Estimated by a model fitted to DFT

w-AlN, (Ca(Al)–Sn(Al)) defect complex
functional: surrogate HSE06
remark: shallow levels aren't counted
transition level ε(+2/+1) measured down from the CBM: 5.49 eV

4H-SiC, (F(C)–S(C)) defect complex
functional: ML-predicted HSE06
remark: shallow levels aren't counted
transition level ε(+2/+1) measured down from the CBM: 1.1 eV